Machine-learning estimates (not calculations):

Calculations on SrSmCuS3 in Pnma with ML-G0W0 with spin-orbit coupling (remark: 4f levels left out) yield an estimated energy band gap of 2.19 eV.